All values below are estimates from a machine-learned model of what the named method would give, not calculations or measurements. Some random noise has been added.

Estimated r2SCAN | the Mg_Ge substitutional defect sitting between the Pd$_{2}$Ge (Fe2P type) film and the Ge(111) surface (remark: an idealized interface) | best-site segregation energy (interface minus semiconductor interior) | about -1.8 eV
Here the interfacial dopant segregation energy for an interface between VGe$_{2}$ and SiGe(110) containing zinc on a host lattice site (remark: an idealized interface) is given by estimated r2SCAN as about -0.6 eV.
With estimated r2SCAN, the interfacial segregation energy (energy at the preferred interface site, taking the semiconductor interior as zero) for one boron atom in place of a host Si atom in the interfacial region of Sb/SiGe(110) (remark: an idealized interface) is -0.6 eV.
Modelling the C_i defect at the junction of Mg and Ge(100) (remark: an idealized interface) with estimated r2SCAN, one finds that the interface segregation energy (lowest-energy interface site minus semiconductor bulk site) is -2.55 eV.
With the estimated r2SCAN functional, the dopant segregation energy (positive if the dopant prefers the semiconductor interior to every interface site) for a single silicon atom replacing Ge located at the Ge(100)/a-HfO$_{2}$ boundary (remark: an idealized interface; a learned potential made the glass) works out to -1.98 eV.
At the estimated r2SCAN level, the segregation energy for IrSi on Si(110) with a single gold interstitial at the interface (remark: an idealized interface) is -2.2 eV.
Based on estimated r2SCAN, the segregation energy per dopant atom for a substitutional antimony atom at the interface of a-Ta$_{0.6}$Si$_{0.4}$O$_{2.3}$ on Si(100) (remark: an idealized interface; a learned potential made the glass) is estimated at about -0.5 eV.
Within the estimated r2SCAN approximation, the minimum segregation energy (interface minus semiconductor interior, at the most favourable site) for substitutional indium on the Si site located at the SiGe(100)/Os boundary (remark: an idealized interface) takes the value about -0.9 eV.
Estimated r2SCAN predicts the best-site segregation energy (interface minus semiconductor interior) for an interstitial manganese atom at the plane of contact between Ni$_{2}$Ga$_{3}$ (relaxed from COD 7221118) and Si(110) (remark: an idealized interface) to be -2.13 eV.
We consider an interface between SrSi (relaxed from COD 1538529) and Si(110) containing selenium occupying one Si site (remark: an idealized interface), for which the estimated r2SCAN interface segregation energy (lowest-energy interface site minus semiconductor bulk site) is -2.8 eV.
The value we adopt for the estimated r2SCAN bulk-to-interface transfer energy (dopant energy at the best interface site minus that in the semiconductor) of substitutional bismuth on the Si site at the interface of Hf$_{5}$Ge$_{3}$ on Si(100) (remark: an idealized interface) is about -1.3 eV.
Estimated r2SCAN predicts the dopant segregation energy for one lithium atom in an interstitial position at the a-SnO$_{2}$/Si(100) interface (remark: an idealized interface; a learned potential made the glass) to be -2.4 eV.
Estimated r2SCAN predicts the segregation energy for indium substituting for Si at the buried interface of a-Zr$_{0.9}$Al$_{0.1}$O$_{1.95}$-covered Si(100) (remark: an idealized interface; a learned potential made the glass) to be 0.2 eV.
With estimated r2SCAN, the best-site segregation energy (interface minus semiconductor interior) for sulfur on a host lattice site at the junction of Na and Si(100) (remark: an idealized interface) is -2.5 eV.
For an extra vanadium atom between lattice sites at the interface of a-Y$_{2}$O$_{3}$ on Si(100) (remark: an idealized interface; a learned potential made the glass), the segregation energy at the estimated r2SCAN level of theory is -0.3 eV.
With estimated r2SCAN, the bulk-to-interface segregation energy for gold at an interstitial site at the Si(100) face beneath a layer of HfGe (remark: an idealized interface) is about -2.94 eV.
In this work, the bulk-to-interface segregation energy for the LaSi$_{2}$ (ThSi2 type)/Ge(100) heterointerface hosting one carbon atom in an interstitial position (remark: an idealized interface) at the estimated r2SCAN level is -2.6 eV.
Going by estimated r2SCAN, the dopant segregation energy (best interface site relative to the semiconductor interior, negative if the interface is preferred) for the H_i defect located at the Si(110)/TaC boundary (remark: an idealized interface) should be -1.51 eV.
